Estimates from a network trained on simulations for known or invented materials (not simulated directly).

When Ba3NF3 [P2/c, monoclinic] (at T = 300 K) is calculated with ML-r2SCAN, the median free path (heat carriers) is 12 nm. When BaNiOS [Pnma, orthorhombic] is calculated with ML-r2SCAN+SOC, the valence spin splitting coefficient α is 0.000 eV Å. We ran ML-r2SCAN on CoLaGe [P4/nmm] and found that its states at the Fermi level is 0.37 per eV per atom. We ran ML-r2SCAN on Y7Al8Zn6Ga5Fe14 [Pmma, orthorhombic] and found that its elastic constant (C66) is 71 GPa. We ran ML-r2SCAN+rVV10 shifted to the HSE06 gap on NaLaSi2Te2O12 [P21, monoclinic] and found that its efficiency of an ideal solar cell 0.5 μm thick by direct absorption is 0 %. We ran ML-r2SCAN on CaScGa3 [Cmcm, orthorhombic] and found that its reflectance (450 nm) is 44 %. We ran ML-HSE06 on C17H11Br2NO2 [P-1, triclinic] and found that its estimated least direct gap is 3.0 eV. We ran ML-r2SCAN on LaMnRuAs2 [I-4m2, tetragonal] and found that its highest plasma frequency is 2.5 eV.